Surrogate-model predictions for possibly hypothetical materials (not first-principles results):

[ML-r2SCAN+rVV10] Os (0001) in contact with Ta2B (101) (remark: this method failed a lab check): work of separation (WoS) = 5.39 J/m2
[ML-r2SCAN+rVV10] Rh (001) in contact with Mg-terminated KMgF3 (001) (remark: this method failed a lab check): work of separation (WoS) = 0.66 J/m2
[ML-r2SCAN+rVV10] Ti (0001) in contact with CoSi (001) (remark: this method failed a lab check): work of separation (WoS) = 4.64 J/m2
[ML-r2SCAN+rVV10] Ti (0001) in contact with ZrN (110) (remark: this method failed a lab check): work of separation (WoS) = 4.43 J/m2
[ML-r2SCAN+rVV10] Pd (111) in contact with rock salt-structured TaN (001) (remark: this method failed a lab check): work of separation (WoS) = 3.77 J/m2
[ML-r2SCAN+rVV10] NiAl (110) in contact with rutile-structured TiO2 (100) (remark: this method failed a lab check): work of separation (WoS) = 0.83 J/m2
[ML-r2SCAN+rVV10] V (110) in contact with CdF2 (111) (remark: this method failed a lab check): work of separation (WoS) = 2.22 J/m2
[ML-r2SCAN+rVV10] Mo (110) in contact with MgGa2O4 (001) (remark: this method failed a lab check): work of separation (WoS) = 1.35 J/m2
[ML-r2SCAN+rVV10] Rh (111) in contact with Ta-terminated Ta2N (10−11) (remark: this method failed a lab check): work of separation (WoS) = 5.71 J/m2
[ML-r2SCAN+rVV10] TiAl (101) in contact with α-cristobalite-structured SiO2 (101) (remark: this method failed a lab check): work of separation (WoS) = 0.28 J/m2
[ML-r2SCAN+rVV10] Ta (110) in contact with Nb2O5 (110) (remark: this method failed a lab check): work of separation (WoS) = 2.66 J/m2
[ML-r2SCAN+rVV10] Rh(111) on MgCO3(10−14) (calcite structure) (remark: this method failed a lab check): work of separation (WoS) = 0.66 J/m2
[ML-r2SCAN+rVV10] CuZn (110) in contact with LiF (110) (remark: this method failed a lab check): work of separation (WoS) = 0.48 J/m2
[ML-r2SCAN+rVV10] Pb (001) in contact with Pt2Si (101) (remark: this method failed a lab check): work of separation (WoS) = 1.69 J/m2
[ML-r2SCAN+rVV10] Mg (0001) in contact with AlN (11−20) (remark: this method failed a lab check): work of separation (WoS) = 1.25 J/m2
[ML-r2SCAN+rVV10] Os (0001) in contact with Pd2Si (11−21) (remark: this method failed a lab check): work of separation (WoS) = 4.04 J/m2
[ML-r2SCAN+rVV10] Cu (111) in contact with Ti-terminated Ti5Si3 (0001) (remark: this method failed a lab check): work of separation (WoS) = 3.14 J/m2
[ML-r2SCAN+rVV10] Zn (0001) in contact with TiSi-terminated Ti5Si3 (0001) (remark: this method failed a lab check): work of separation (WoS) = 2.27 J/m2
[ML-r2SCAN+rVV10] Rh (001) in contact with TaSi2 (10−11) (remark: this method failed a lab check): work of separation (WoS) = 5.10 J/m2
[ML-r2SCAN+rVV10] Os(0001) on Ta-ended Ta2B(001) (CuAl2 structure) (remark: this method failed a lab check): work of separation (WoS) = 6.12 J/m2
[ML-r2SCAN+rVV10] Ca (111) in contact with rutile-structured GeO2 (101) (remark: this method failed a lab check): work of separation (WoS) = 3.64 J/m2
[ML-r2SCAN+rVV10] Ta (110) in contact with B-terminated TiB2 (0001) (remark: this method failed a lab check): work of separation (WoS) = 6.57 J/m2
[ML-r2SCAN+rVV10] Cr(110) on Ti-ended Ti2SnC(0001) (211 MAX structure) (remark: this method failed a lab check): work of separation (WoS) = 4.43 J/m2
[ML-r2SCAN+rVV10] NiAl (110) in contact with PbWO4 (001) (remark: this method failed a lab check): work of separation (WoS) = 0.64 J/m2
[ML-r2SCAN+rVV10] Ba (110) in contact with Sr2TiO4 (001) (remark: this method failed a lab check): work of separation (WoS) = 0.91 J/m2
[ML-r2SCAN+rVV10] NiAl(110) on SiO2(101) (α-cristobalite structure) (remark: this method failed a lab check): work of separation (WoS) = 0.23 J/m2
[ML-r2SCAN+rVV10] Ba (110) in contact with LaOCl (001) (remark: this method failed a lab check): work of separation (WoS) = 0.41 J/m2
[ML-r2SCAN+rVV10] Ta (110) in contact with MoO2 (100) (remark: this method failed a lab check): work of separation (WoS) = 3.28 J/m2
[ML-r2SCAN+rVV10] TiAl(101) on In2O3(11−20) (corundum structure) (remark: this method failed a lab check): work of separation (WoS) = 3.40 J/m2
[ML-r2SCAN+rVV10] Rh(111) on IrO2(100) (rutile structure) (remark: this method failed a lab check): work of separation (WoS) = 2.95 J/m2
[ML-r2SCAN+rVV10] V(110) on PtCoO2(01−12) (delafossite structure) (remark: this method failed a lab check): work of separation (WoS) = 4.52 J/m2
[ML-r2SCAN+rVV10] NiAl(110) on LaPO4(010) (monazite structure) (remark: this method failed a lab check): work of separation (WoS) = 0.58 J/m2